Values estimated by a neural network for real and hypothetical materials

| Crystal | Symmetry | Method | Remark | Result |
|---|---|---|---|---|
| nickel monoaluminide (110)/scandium disilicate (110) (thortveitite type) | - | ML-r²SCAN+rVV10 with HSE06 band edges | - | electron barrier 1.79 eV |
| monoclinic B14Cs2Ga4O27 | Cc | ML-DD-r²SCANH | - | estimated band gap 7.52 eV |
| yttrium monosilicide/alumina interface | - | ML-r2SCAN | a learned potential made the glass | unrelaxed work of separation 2.42 J/m² |
| Ta(110) on Ca-ended CaTiO3(010) (orthorhombic perovskite structure) | - | ML-r²SCAN+rVV10 with HSE06 band edges | - | electron barrier 0.13 eV |